Estimated by a model fitted to DFT

With surrogate r²SCAN+rVV10, we obtain for the GdSb(100)/LaBr3(11-20) interface (remark: this method failed a lab check: work of separation) an interface separation energy of 0.54 J m-2.